Estimated by a model fitted to DFT

P2$_{1}$/m ZrTe$_{3}$ (001)/P$\bar{3}$m1 HfS$_{2}$ (0001) was studied in estimated r2SCAN+rVV10 (remark: this method failed a lab check: work of separation), where its ideal work of separation (W$_{sep}$) equals 0.3 J/m2. Within estimated r2SCAN+rVV10, Bi(0001) on ThO2(110) (fluorite structure) (remark: this method failed a lab check: a work of adhesion's change between two substrates) is found to have a separation work of 0.5 J/m2. Im-3m V(110) on Pm-3m TaIr3(100) was studied in estimated r2SCAN+rVV10, where its ideal work of separation (W$_{sep}$) equals 6.3 J/m2. P6$_{3}$/mmc Ti$_{2}$AlN (0001)/Cmcm Y$_{3}$Ge$_{4}$ (001) was studied in estimated r2SCAN+rVV10, where its ideal work of separation (W$_{sep}$) equals 3.4 J/m2. Within estimated r2SCAN+rVV10, P6$_{3}$/mcm Hf$_{5}$Si$_{3}$ (10$\bar{1}$0)/Fd$\bar{3}$m Ge (110) (remark: this method failed a lab check: work of separation) is found to have an ideal work of separation (W$_{sep}$) of 3.2 J/m2. Within estimated r2SCAN+rVV10, Fm$\bar{3}$m Fe$_{3}$Al (111)/I4$_{1}$/a CaWO$_{4}$ (112) (remark: this method failed a lab check: work of separation) is found to have an ideal work of separation (W$_{sep}$) of 1.1 J/m2. P6$_{3}$/mmc Hf (0001)/Fm$\bar{3}$m KF (100) was studied in estimated r2SCAN+rVV10 (remark: this method failed a lab check: work of separation), where its ideal work of separation (W$_{sep}$) equals 0.7 J/m2. P63/mmc Zr(0001) on P42/nmc Nb4O5(201) was studied in estimated r2SCAN+rVV10, where its ideal work of separation (W$_{sep}$) equals 3.3 J/m2. Fm$\bar{3}$m La (100)/I4/mmm Y$_{2}$BiO$_{2}$ (103) was studied in estimated r2SCAN+rVV10, where its ideal work of separation (W$_{sep}$) equals 1.7 J/m2. Within estimated r2SCAN+rVV10, Pm$\bar{3}$n Nb$_{3}$Au (111)/P$\bar{3}$m1 CaCd$_{2}$Sb$_{2}$ (0001) (remark: this method failed a lab check: work of separation) is found to have an ideal work of separation (W$_{sep}$) of 2.1 J/m2. Fd$\bar{3}$m LaRh$_{2}$ (111)/P3$_{2}$21 SiO$_{2}$ (01$\bar{1}$1) was studied in estimated r2SCAN+rVV10 (remark: this method failed a lab check: work of separation), where its ideal work of separation (W$_{sep}$) equals 2.2 J/m2. Within estimated r2SCAN+rVV10, Fd$\bar{3}$m Pd$_{13}$Te$_{3}$ (111)/P6$_{3}$/mmc AuSn (0001) is found to have an ideal work of separation (W$_{sep}$) of 2.9 J/m2. Pnma FeB (210)/R3m NiS (11$\bar{2}$0) was studied in estimated r2SCAN+rVV10, where its ideal work of separation (W$_{sep}$) equals 2 J/m2. Pnma NiGe (011)/P$\bar{6}$m2 MoC (10$\bar{1}$0) was studied in estimated r2SCAN+rVV10, where its ideal work of separation (W$_{sep}$) equals 2.7 J/m2. Within estimated r2SCAN+rVV10, P6/mmm VB2(10-12) on P-1 Nb2Se9(001) (remark: this method failed a lab check: work of separation) is found to have an ideal work of separation (W$_{sep}$) of 2.1 J/m2. Within estimated r2SCAN+rVV10, I4/mcm CuAl$_{2}$ (110)/P$\bar{1}$ Fe$_{3}$Al$_{2}$Si$_{3}$ (001) (remark: this method failed a lab check: work of separation) is found to have an ideal work of separation (W$_{sep}$) of 3.3 J/m2. P4$_{2}$/mnm IrO$_{2}$ (110)/P$\bar{6}$2m Yb$_{3}$Si$_{5}$ (10$\bar{1}$1) was studied in estimated r2SCAN+rVV10, where its ideal work of separation (W$_{sep}$) equals 3.2 J/m2. Within estimated r2SCAN+rVV10, P63/mmc Ti(10-10) on P-31m BaSb2O6(11-20) (remark: this method failed a lab check: work of separation) is found to have an ideal work of separation (W$_{sep}$) of 5 J/m2. F$\bar{4}$3m YPtSb (110)/F$\bar{4}$3m AlAs (110) was studied in estimated r2SCAN+rVV10, where its ideal work of separation (W$_{sep}$) equals 1.2 J/m2. P42/mnm ZnF2(100) on F-43m InSb(100) was studied in estimated r2SCAN+rVV10, where its ideal work of separation (W$_{sep}$) equals 0.5 J/m2. Pnma NiSi (011)/Immm Na$_{2}$PtO$_{2}$ (011) was studied in estimated r2SCAN+rVV10 (remark: this method failed a lab check: work of separation), where its ideal work of separation (W$_{sep}$) equals 1.6 J/m2. Within estimated r2SCAN+rVV10, Pnma Ba$_{3}$GeO (010)/Fd$\bar{3}$m MgSc$_{2}$S$_{4}$ (100) is found to have an ideal work of separation (W$_{sep}$) of 1.8 J/m2. Within estimated r2SCAN+rVV10, I4/mcm Cr$_{5}$B$_{3}$ (101)/Ia$\bar{3}$ La$_{2}$O$_{3}$ (110) (remark: this method failed a lab check: work of separation) is found to have an ideal work of separation (W$_{sep}$) of 2.1 J/m2. Within estimated r2SCAN+rVV10, P6/mmm NbAu2(10-10) on Cmmm Nb5B6(010) is found to have an ideal work of separation (W$_{sep}$) of 4.6 J/m2. Within estimated r2SCAN+rVV10, P4/mbm YB$_{4}$ (100)/Pm$\bar{3}$n V$_{3}$Sb (111) is found to have an ideal work of separation (W$_{sep}$) of 3.1 J/m2. Fm$\bar{3}$m Cu (111)/Pnnm Ti$_{2}$Se (010) was studied in estimated r2SCAN+rVV10, where its ideal work of separation (W$_{sep}$) equals 2.7 J/m2. I$\bar{4}$2m Cu$_{2}$ZnGeSe$_{4}$ (101)/Imma Zn$_{2}$SnO$_{4}$ (010) [spinel (110)] was studied in estimated r2SCAN+rVV10, where its ideal work of separation (W$_{sep}$) equals 1 J/m2. Pca21 ZrO2(210) on I-42d CuAlS2(101) was studied in estimated r2SCAN+rVV10, where its ideal work of separation (W$_{sep}$) equals 1.5 J/m2. Within estimated r2SCAN+rVV10, Pbam Ti$_{9}$Se$_{2}$ (010)/Fm$\bar{3}$m MnO (100) (remark: this method failed a lab check: work of separation) is found to have an ideal work of separation (W$_{sep}$) of 1.6 J/m2. Within estimated r2SCAN+rVV10, Cmc21 BaMgF4(010) on Fm-3m GeTe(100) is found to have an ideal work of separation (W$_{sep}$) of 0.3 J/m2. Im$\bar{3}$m Fe (111)/P6$_{3}$/mmc Ti$_{2}$AlC (0001) was studied in estimated r2SCAN+rVV10, where its ideal work of separation (W$_{sep}$) equals 4.2 J/m2. Within estimated r2SCAN+rVV10, Pm$\bar{3}$n V$_{3}$Sn (110)/P2$_{1}$/c Ba$_{3}$As$_{14}$ (010) (remark: this method failed a lab check: work of separation) is found to have an ideal work of separation (W$_{sep}$) of 3.5 J/m2.